Estimates, from a fitted model

compound | ML-estimated band gap [electron volts]
AlSBr3O2 = 3.9
KBi5Se8 = 0.53
YbSeO3F = 3.8
B0.6Ga0.4N = 5.0
Ga5Ge(CaS3)4 = 3.2
CsPb0.9Sn0.1I3 = 1.6
In0.424B0.106Ga0.37Al0.1As = 1.0
Al0.9Ga1.1O3 = 6.0
NiCu(GeO3)2 = 3.2
Sr2LaAg5O6 = 2.3
Lu4Cd3P6N8O12 = 4.0
BN0.98S0.02 = 5.8
Na2In2SnS6 = 2.6
Ca2AsN3 = 3.2
KPN2 = 5.5
Cu8SiO6 = 2.1
P1 KAuI3.84Cl0.16O12 = 2.7
orthorhombic CsGa0.8Al0.2H4 (Pnma) = 5.5
rhombohedral SmAgP2Se6 (R-3) = 1.8
Ca5B3Sb3O13F2 = 3.9
KAsP2S6 = 2.8
hexagonal GaP4SC2 (P-6m2) = 2.0
Eu1.83Nb14.7Ta0.3O32 = 0.57
Tl0.99Ag0.01S = 1.1